Learned estimates of DFT results for possibly hypothetical materials.

According to ML-r2SCAN+rVV10, non-crystalline 37.6SiO$_2$–28GeO$_2$–26.9ZnO–7.5Al$_2$O$_3$ (mol%) (remark: a learned potential made the glass) has a modulus of elasticity of 70 GPa.